ML estimates for materials that may not exist

At the ML-r²SCAN level, YZrRh (Pnma, No. 62) shows a unscreened plasma energy of free electrons of 2.6 eV.
According to ML-r2SCAN+rVV10, In3Sn2Bi2 (Immm) has a sunlight absorbed by an opaque piece of 17 %.
According to ML-r²SCAN, MnAl3Zn2Cu6 (I4/mmm) has a states at the Fermi level of 0.23 per eV per atom.
According to ML-r²SCAN, Zr₆As₂O (C2/m, No. 12) has a least unscreened plasma energy over polarisations of 2.2 eV.
According to ML-r2SCAN with spin–orbit coupling, Ba₃InRhO₆ (P2₁/c, No. 14) has a valence spin splitting coefficient α of 0.000 eV Å.
At the ML-r²SCAN level, Sc10Zn12Ni3Au5 (Cm) shows a unscreened plasma energy of free electrons of 3.2 eV.
According to ML-r²SCAN, SbAsS₃ (P1̄, No. 2) has a vibrational free energy (1000 K) of -402 meV/atom.
At the ML-r2SCAN shifted to the HSE06 gap level, scandium tantalate (P2/c, No. 13) shows a refractive index at long wavelengths of 2.1.
According to ML-HSE06, BeHgSn₂P₄ (I4̄2m, No. 121) has a predicted least direct gap of 1.1 eV.
At the ML-r²SCAN level, LiMg₂Si₄As₇ (R3̄, No. 148) shows a vibrational free energy (1000 K) of -336 meV/atom.
According to ML-r2SCAN+rVV10, Mg5BO3Se (P1) has a predicted least direct gap of 0.9 eV.
According to ML-r2SCAN+U, TiCu₆GeO₁₀ (P1̄, No. 2) has a largest atomic moment of 0.7 μB.